## LiInS2 (lithium thioindate) (space group I-42d)
ML-HSE06 results
estimated VBM–CBM gap: 3.27 eV

## glassy As39Sb20Se23Te18
ML-r²SCAN+D3 results
remark: a learned potential made the glass
formation energy E_f: 0.03 eV atom⁻¹